crystal & functional & estimated second layer's gap [eV] \\
\hline
CdS₀.₅₆₂₅Te₀.₄₃₇₅/AlAs₀.₃₁₂₅Sb₀.₆₈₇₅ on In₀.₈₇₅Al₀.₁₂₅As(001) & ML-HSE06 with spin–orbit coupling & 1.48 \\
Ge/Hg0.3125Zn0.6875S0.875Se0.125 on GaAs(001) & ML-HSE06 with spin–orbit coupling & 1.87 \\
CdS₀.₅Se₀.₅/Zn₀.₃₇₅Cd₀.₆₂₅Se on ZnTe(001) & ML-HSE06 with spin–orbit coupling & 1.53 \\
In₀.₉₃₇₅Al₀.₀₆₂₅As₀.₅₆₂₅P₀.₄₃₇₅/Hg₀.₃₇₅Mg₀.₆₂₅S₀.₉₃₇₅Se₀.₀₆₂₅ on InP(001) & ML-HSE06 with spin–orbit coupling & 2.23 \\
MgS/In₀.₁₈₇₅Al₀.₈₁₂₅P on InSb(001) & ML-HSE06 with spin–orbit coupling & 0.349 \\
InP/Al₀.₃₁₂₅Ga₀.₆₈₇₅As₀.₅₆₂₅Sb₀.₄₃₇₅ on Si(001) & ML-HSE06 with spin–orbit coupling & 0.82 \\
GaN/Cd₀.₁₈₇₅Zn₀.₈₁₂₅O on ZnO(101̄0) & ML-HSE06 with spin–orbit coupling & 2.06 \\
Si₀.₇₅Ge₀.₂₅/Si₀.₉₆₈₇₅Sn₀.₀₃₁₂₅ on Si(001) & ML-HSE06 with spin–orbit coupling & 0.97 \\
Al₀.₅Ga₀.₅As₀.₆₂₅Sb₀.₃₇₅/In₀.₀₆₂₅Al₀.₆₂₅Ga₀.₃₁₂₅As₀.₄₃₇₅Sb₀.₅₆₂₅ on GaAs₀.₂₅Sb₀.₇₅(001) & ML-HSE06 with spin–orbit coupling & 1.40 \\
In₀.₆₈₇₅Al₀.₃₁₂₅As₀.₆₈₇₅Sb₀.₃₁₂₅/In₀.₈₁₂₅Al₀.₁₈₇₅As₀.₁₂₅P₀.₅₆₂₅Sb₀.₃₁₂₅ on InAs(001) & ML-HSE06 with spin–orbit coupling & 0.82 \\
In₀.₁₈₇₅Al₀.₈₁₂₅Sb/In₀.₁₈₇₅Al₀.₁₈₇₅Ga₀.₆₂₅As₀.₄₃₇₅P₀.₅₆₂₅ on GaAs₀.₅₆₂₅Sb₀.₄₃₇₅(110) & ML-HSE06 with spin–orbit coupling & 1.20 \\
In₀.₇₅Ga₀.₂₅As₀.₆₂₅Sb₀.₃₇₅/CdS on GaSb(001) & ML-HSE06 with spin–orbit coupling & 1.79 \\
GaAs₀.₂₅P₀.₇₅/AlP on Si₀.₂₅Ge₀.₇₅(001) & ML-HSE06 with spin–orbit coupling & 1.83 \\
GaAs₀.₈₇₅Sb₀.₁₂₅/Al₀.₁₈₇₅Ga₀.₈₁₂₅As₀.₅P₀.₅ on Al₀.₈₇₅Ga₀.₁₂₅As(001) & ML-HSE06 with spin–orbit coupling & 1.78 \\
In₀.₄₃₇₅Al₀.₁₂₅Ga₀.₄₃₇₅P/In₀.₁₂₅Al₀.₃₁₂₅Ga₀.₅₆₂₅As on GaAs₀.₅P₀.₅(110) & ML-HSE06 with spin–orbit coupling & 1.45 \\
In₀.₄₃₇₅Ga₀.₅₆₂₅As₀.₆₂₅P₀.₃₇₅/GaAs₀.₈₁₂₅Sb₀.₁₈₇₅ on GaAs(001) & ML-HSE06 with spin–orbit coupling & 1.00 \\